Surrogate-model predictions

[ML-estimated hybrid DFT (HSE06)] zinc-blende InP in F-43m, interstitial F next to interstitial Fe: complex binding energy (positive = bound) for Fᵢ⁻ + Feᵢ⁺ ⇌ (Fᵢ-Feᵢ)⁰ = 0.64 eV
[ML-predicted hybrid DFT (HSE06)] C in Fd-3m, No. 227, N(C)-O(C) complex: complex binding energy (positive = bound) for N(C)⁰ + O(C)⁻ ⇌ (N(C)-O(C))⁻ = 4.43 eV
[estimated hybrid DFT (HSE06)] rutile SnO₂ in P4₂/mnm, No. 136, N(O)-Clᵢ complex: complex binding energy (positive = bound) for N(O)⁰ + Clᵢ⁺ ⇌ (N(O)-Clᵢ)⁺ = 0.39 eV
[ML-estimated hybrid DFT (HSE06)] zinc-blende ZnTe, F(Te)-La(Zn) complex: complex binding energy (positive = bound) for E_F at the CBM = 1.29 eV
[surrogate hybrid DFT (HSE06)] hafnon (HfSiO₄), K(Si)-Fᵢ complex: complex binding energy (positive = bound) for E_F at midgap = -0.23 eV
[ML-predicted hybrid DFT (HSE06)] Si-I, Al(Si)-Vac(Si) complex: complex binding energy (positive = bound) for Al(Si)⁻ + Vac(Si)²⁺ ⇌ (Al(Si)-Vac(Si))⁺ = 1.73 eV
[estimated hybrid DFT (HSE06)] molybdenite (MoS₂) in P6₃/mmc, No. 194, Ga(Mo)-K(Mo) complex: complex binding energy (positive = bound) for neutral pair from neutral constituents = 1.73 eV
[estimated hybrid DFT (HSE06)] argutite (GeO₂), As(Ge)-W(Ge) complex: complex binding energy (positive = bound) for As(Ge)⁺ + W(Ge)⁺ ⇌ (As(Ge)-W(Ge))²⁺ = -0.22 eV
[surrogate hybrid DFT (HSE06)] InGaZnO4 in P2/m, Zr on Zn's site next to interstitial K, an ordered alloy: complex binding energy (positive = bound) for Zr(Zn)²⁺ + Kᵢ⁺ ⇌ (Zr(Zn)-Kᵢ)³⁺ = -0.61 eV
[surrogate hybrid DFT (HSE06)] zinc-blende Si₀.₅Ge₀.₅, P(Si)-Niᵢ complex, compositionally ordered alloy: complex binding energy (positive = bound) for P(Si)⁺ + Niᵢ⁰ + e⁻ ⇌ (P(Si)-Niᵢ)⁰ = 0.1 eV
[estimated hybrid DFT (HSE06)] α-quartz SiO₂ in P3₂21, No. 154, Kᵢ-Oᵢ complex: complex binding energy (positive = bound) for E_F at midgap = 2.1 eV
[estimated hybrid DFT (HSE06)] bixbyite In₂O₃ in Ia-3, No. 206, Al(In)-As(O) complex: complex binding energy (positive = bound) for Al(In)⁰ + As(O)⁺ ⇌ (Al(In)-As(O))⁺ = 0.85 eV
[ML-hybrid DFT (HSE06)] 3C-GaP, Ba(Ga)-Te(P) complex: complex binding energy (positive = bound) for Ba(Ga)⁻ + Te(P)⁺ ⇌ (Ba(Ga)-Te(P))⁰ = 0.47 eV
[ML-estimated hybrid DFT (HSE06)] rhombohedral LaAlO₃ in R-3c, No. 167, Sc(Al)-Vac(La) complex: complex binding energy (positive = bound) for neutral pair from neutral constituents = 0.53 eV
[ML-hybrid DFT (HSE06)] B4 ZnO, Cl(O)-Zr(Zn) complex: complex binding energy (positive = bound) for E_F at midgap = -1.27 eV
[ML-predicted hybrid DFT (HSE06)] monoclinic HfO₂ in P2₁/c, No. 14, Be(Hf)-Lu(Hf) complex: complex binding energy (positive = bound) for Be(Hf)²⁻ + Lu(Hf)⁻ ⇌ (Be(Hf)-Lu(Hf))³⁻ = -0.15 eV